{"compound": "SrB2O3F2", "space_group": "P31m, No. 157", "system": "(0001) face, from the bulk band edges", "method": "ML-hybrid DFT (HSE06)", "ionization potential (IP) [eV]": 8.38}
{"compound": "Mg3Ti2", "space_group": "P4/m, No. 83", "method": "ML-DFT (r2SCAN)", "shear modulus [GPa]": 35.1}
{"compound": "Zn0.1875Mg0.8125Se0.6875Te0.3125/AlAs0.8125Sb0.1875 on GaSb(001)", "method": "ML-HSE06+SOC", "remark": "this method failed a lab check", "ΔEc (second layer relative to the first layer) [eV]": -0.29}
{"compound": "AlGaLa", "space_group": "C2/m, No. 12", "method": "ML-DFT (r2SCAN)", "shear modulus [GPa]": 47.0}
{"compound": "AlTcNi2", "space_group": "P4/mmm, No. 123", "system": "(101) face", "method": "ML-DFT (r2SCAN)", "E_surf [J/m^2]": 2.44}
{"compound": "CaMnHf2Se6", "space_group": "P212121", "method": "ML-DFT (r2SCAN)", "predicted band gap Eg [eV]": 1.12}
{"compound": "CaLaSiB3MoRh3", "space_group": "C2/m, No. 12", "system": "interchange of one La atom and one Mo atom, charge: 0", "method": "ML-DFT (r2SCAN)", "formation energy of a pair of neighbouring anti-site defects [eV]": 3.42}
{"compound": "LaSi2/diamond(110) Schottky junction", "method": "ML-r²SCAN with HSE06 band edges", "remark": "this method failed a lab check", "electron barrier height [eV]": 4.18}
{"compound": "Ga8Ag2Pd3", "space_group": "P-3, No. 147", "method": "ML-DFT (r2SCAN)", "shear modulus [GPa]": 26.4}
{"compound": "Co(0001)/LiCl(110)", "method": "ML-r²SCAN+rVV10", "remark": "this method failed a lab check", "separation work [J/m^2]": 0.62}
{"compound": "NiHfC", "space_group": "P-62m, No. 189", "method": "ML-DFT (r2SCAN)", "shear modulus [GPa]": 129}
{"compound": "La2Ni2Sb", "space_group": "P4/mbm", "method": "ML-DFT (r2SCAN)", "predicted band gap Eg [eV]": 0.00}
{"compound": "amorphous Ga0.8Al0.2O1.09N0.27 on 4H-SiC", "method": "ML-r²SCAN with hybrid band edges", "remark": "a learned potential made the glass; this method failed a lab check", "conduction band offset (barrier for electrons) [eV]": -0.93}
{"compound": "V2SrSe2S2", "space_group": "Pbcm, No. 57", "method": "ML-DFT (r2SCAN)", "CBM effective mass [mₑ]": 2.75}
{"compound": "double-layer VAgP2S6", "method": "ML-r²SCAN+rVV10", "remark": "this method failed a lab check", "work of adhesion (Wad) [J/m^2]": 0.249}
{"compound": "Al3Pd2Ba2", "space_group": "C2/m, No. 12", "system": "interchange of one Al atom and one Pd atom, charge: 0", "method": "ML-DFT (r2SCAN)", "formation energy of a pair of neighbouring anti-site defects [eV]": 0.86}
{"compound": "Pd5Ba3Rb4Br4Cl22", "space_group": "C2/c, No. 15", "system": "neutral vacancy on the Cl sublattice, Cl-rich growth conditions", "method": "ML-r²SCAN+rVV10", "formation enthalpy [eV]": 1.34}
{"compound": "Ca16V12Ga2ReGe9", "space_group": "R-3m", "method": "ML-DFT (r2SCAN)", "ρ(300 K) [μΩ cm]": 147}
{"compound": "K2NaPaSe4", "space_group": "C2/c", "method": "ML-r²SCAN+rVV10", "predicted band gap Eg [eV]": 1.66}
{"compound": "interface of β-In0.5Al1.5O3 with β-Ga0.5Al1.5O3, strained to β-Al0.25Ga1.75O3 (010)", "method": "an ML model of a dielectric-dependent hybrid+SOC", "remark": "this method failed a lab check", "ΔEv (first layer relative to the second layer) [eV]": -0.10}
{"compound": "ZrPrCl7", "space_group": "Pc, No. 7", "method": "ML-r²SCAN+rVV10", "CBM effective mass [mₑ]": 6.7}
{"compound": "Y2Sb2O", "space_group": "C2/m, No. 12", "system": "(131) face", "method": "ML-RPBE", "DFT-RPBE adsorption energy E_ads of S [eV]": -1.23}
{"compound": "RhNiF6", "space_group": "P6_3, No. 173", "method": "ML-hybrid DFT (HSE06)", "high-frequency dielectric constant": 3.16}
{"compound": "interface of Zn0.625Mg0.375O with In0.125Al0.375Ga0.5N, strained to ZnO (0001)", "method": "ML-HSE06+SOC", "remark": "this method failed a lab check", "ΔEv (first layer relative to the second layer) [eV]": -0.17}